Machine-learning estimates, not calculations

Compound	Functional	Remark	Result
Pm-3m LuPd(111) on Fm-3m Rh(111)	ML-predicted r²SCAN+rVV10	-	ideal work of separation (W_sep) 3.92 J/m^2
tetragonal SrGa₄(112) with a hexagonal Ti(0001) overlayer	ML-predicted r²SCAN+rVV10	-	ideal work of separation (W_sep) 2.76 J/m^2
Ir(111)/corundum-type Ga₂O₃(0001) interface	ML-predicted r²SCAN+rVV10	this method failed a lab check: a work of adhesion's change between two substrates	separation work 1.21 J/m^2
P4/nmm ZrSiS(001) on Fm-3m ScSe(100)	ML-predicted r²SCAN+rVV10	-	ideal work of separation (W_sep) 0.8 J/m^2
orthorhombic Zr₃AlN(010) with a tetragonal Sn(100) overlayer	ML-predicted r²SCAN+rVV10	-	ideal work of separation (W_sep) 2.97 J/m^2
tetragonal AgInS₂(110) with an orthorhombic CdUO₄(010) overlayer	ML-predicted r²SCAN+rVV10	-	ideal work of separation (W_sep) 0.62 J/m^2
rhombohedral RbLuSe₂(10-14) with an orthorhombic NiB(111) overlayer	ML-predicted r²SCAN+rVV10	this method failed a lab check: work of separation	ideal work of separation (W_sep) 0.68 J/m^2
orthorhombic CaCl₂(110) with a cubic InP(110) overlayer	ML-predicted r²SCAN+rVV10	-	ideal work of separation (W_sep) 0.35 J/m^2
SiC(100) [F-43m] with a tetragonal TaNi₂(001) overlayer	ML-predicted r²SCAN+rVV10	this method failed a lab check: work of separation	ideal work of separation (W_sep) 6.72 J/m^2
cubic K₂Pt(110) with a rhombohedral InF₃(10-14) overlayer	ML-predicted r²SCAN+rVV10	-	ideal work of separation (W_sep) 1.72 J/m^2
TiO₂(101) [I4₁/amd] with a trigonal IrGe₄(0001) overlayer	ML-predicted r²SCAN+rVV10	this method failed a lab check: work of separation	ideal work of separation (W_sep) 0.76 J/m^2
monoclinic ScNbO₄(010) with an orthorhombic Ca₂Sn(100) overlayer	ML-predicted r²SCAN+rVV10	-	ideal work of separation (W_sep) 1.13 J/m^2
Pca21 HfO2(100) on Fm-3m TbN(100)	ML-predicted r²SCAN+rVV10	-	ideal work of separation (W_sep) 1.93 J/m^2
hexagonal Zr(0001) with an orthorhombic Cu₂SnTe₃(101) overlayer	ML-predicted r²SCAN+rVV10	-	ideal work of separation (W_sep) 2.23 J/m^2
cubic CaTe(100) with an orthorhombic Si₂N₂O(110) overlayer	ML-predicted r²SCAN+rVV10	-	ideal work of separation (W_sep) 0.91 J/m^2
cubic NaCl(100) with a TiSi₂(001) [Cmcm] overlayer	ML-predicted r²SCAN+rVV10	this method failed a lab check: work of separation	ideal work of separation (W_sep) 0.27 J/m^2
orthorhombic YCuS₂(100) with a cubic MgAg(110) overlayer	ML-predicted r²SCAN+rVV10	this method failed a lab check: work of separation	ideal work of separation (W_sep) 0.82 J/m^2
cubic NiSi₂(111) with a hexagonal Nd(0001) overlayer	ML-predicted r²SCAN+rVV10	-	ideal work of separation (W_sep) 3.47 J/m^2
tetragonal SrS₂(100) with a trigonal Te(10-10) overlayer	ML-predicted r²SCAN+rVV10	-	ideal work of separation (W_sep) 0.4 J/m^2
rhombohedral MgTiO₃(0001) with a hexagonal PbI₂(0001) [4H polytype] overlayer	ML-predicted r²SCAN+rVV10	-	ideal work of separation (W_sep) 0.3 J/m^2
NiAl(110)/LiF(110) interface	ML-predicted r²SCAN+rVV10	this method failed a lab check: a work of adhesion's change between two substrates	separation work 0.66 J/m^2
P6/mmm La10Si8O3(10-10) on Cmcm BaPdS2(010)	ML-predicted r²SCAN+rVV10	this method failed a lab check: work of separation	ideal work of separation (W_sep) 1.35 J/m^2
tetragonal ZrSiS(001) with a cubic HfC(100) overlayer	ML-predicted r²SCAN+rVV10	-	ideal work of separation (W_sep) 0.8 J/m^2
Cmcm FeAl6(001) on Cmcm ZrSi2(021)	ML-predicted r²SCAN+rVV10	-	ideal work of separation (W_sep) 2.52 J/m^2
tetragonal InGaSb₂(100) [zincblende (110)] with a tetragonal Sn(100) overlayer	ML-predicted r²SCAN+rVV10	this method failed a lab check: work of separation	ideal work of separation (W_sep) 0.78 J/m^2
tetragonal ZnSnSb₂(110) with a cubic Ir₃Ge₇(110) overlayer	ML-predicted r²SCAN+rVV10	this method failed a lab check: work of separation	ideal work of separation (W_sep) 1.51 J/m^2
tetragonal Cu₂CdSnS₄(001) with a cubic LaAlO₃(100) overlayer	ML-predicted r²SCAN+rVV10	-	ideal work of separation (W_sep) 0.96 J/m^2
cubic Co(100) with a W(100) [Im-3m] overlayer	ML-predicted r²SCAN+rVV10	-	ideal work of separation (W_sep) 4.85 J/m^2
I4/m Ta4N5(001) on Fm-3m InTe(100)	ML-predicted r²SCAN+rVV10	-	ideal work of separation (W_sep) 1.18 J/m^2
hexagonal YCu₅(10-10) with a rhombohedral Pt₃Te₄(0001) overlayer	ML-predicted r²SCAN+rVV10	-	ideal work of separation (W_sep) 1.73 J/m^2
orthorhombic SrGd₂O₄(001) with a cubic ScPt₃(110) overlayer	ML-predicted r²SCAN+rVV10	this method failed a lab check: work of separation	ideal work of separation (W_sep) 1.72 J/m^2
rhombohedral SnSb₂Te₄(0001) with an orthorhombic NiB(010) overlayer	ML-predicted r²SCAN+rVV10	this method failed a lab check: work of separation	ideal work of separation (W_sep) 0.88 J/m^2